Properties predicted by machine learning for known or invented materials (not calculations).

- monoclinic C6H24F2N4O2 [P21/c, monoclinic]: ML-r²SCAN+rVV10 electron effective mass m* 1.2 m₀
- rhombohedral protactinium hafnium oxide Pa2HfO7 [R-3m, rhombohedral]: ML-DFT-r2SCAN electron effective mass m* 7 m₀
- monoclinic Bi2AlTe2ICl4 [C2/c, monoclinic]: ML-r²SCAN+rVV10 electron effective mass m* 0.3 m₀
- rhombohedral magnesium nickel cobalt oxide MgNiCo3O8 [R3m, rhombohedral]: ML-r²SCAN+U electron effective mass m* 4 m₀
- Cu2TiO4 [P-1]: ML-DFT-r2SCAN electron effective mass m* 4 m₀
- triclinic C7H6N6O6 [P-1, triclinic]: ML-DFT-r2SCAN electron effective mass m* 8 m₀
- triclinic C6H6BrCdNO3 [P-1, triclinic]: ML-r²SCAN+rVV10 electron effective mass m* 8 m₀
- CaAlGeH [P3m1]: ML-DFT-r2SCAN electron effective mass m* 0.3 m₀
- tetragonal PdDy2GeO6 [P42/mnm, tetragonal]: ML-DFT-r2SCAN electron effective mass m* 4 m₀
- monoclinic K2NiC4O4 [P21/c, monoclinic]: ML-DFT-r2SCAN electron effective mass m* 9 m₀
- Ca3SnCl8 [R-3m]: ML-r²SCAN+rVV10 electron effective mass m* 1.0 m₀
- As2Mn2Ta2O9 [P-3c1]: ML-r²SCAN+U electron effective mass m* 1.1 m₀
- KNa3MoO5 [C2/m]: ML-DFT-r2SCAN electron effective mass m* 10 m₀
- orthorhombic francium iron selenide Fr3FeSe3 [Cmce, orthorhombic]: ML-r²SCAN+rVV10 electron effective mass m* 14 m₀
- monoclinic K3BSb2 [C2/c, monoclinic]: ML-r²SCAN+rVV10 electron effective mass m* 0.8 m₀
- tetragonal MoFr2OCl5 [I4mm, tetragonal]: ML-r²SCAN+U+rVV10 electron effective mass m* 10 m₀